Estimates, from a fitted model

Each compound, then its ML-estimated bandgap [eV]
La5Cu5.76Pb0.24S7O4: 2.26
RbNdZnS3 (rubidium neodymium zinc sulfide) [Cmcm]: 3.16
KAgTe (potassium silver telluride): 1.45
GdP2BiO8: 5.05
La3YbF12 (lanthanum ytterbium fluoride): 5.06
Ho2ScTaS7: 1.27
Cl6Pb4S [Imm2]: 3.13
Co2TeO5: 2.35
B0.0575Ga0.9005In0.0394Se1.0026: 2.10
Sn0.93Al0.07O2 (tin aluminum oxide): 4.00
Bi3AsSe2O11: 3.54
Nd2TeBr2O3: 2.96
Zn2Ga6GeSe4S9: 2.88
AgBaFSe: 2.49
CsMg1.17W0.83O6 (cesium magnesium tungsten oxide): 3.69
Sr2Ca2Sb2S [I4/mmm]: 1.40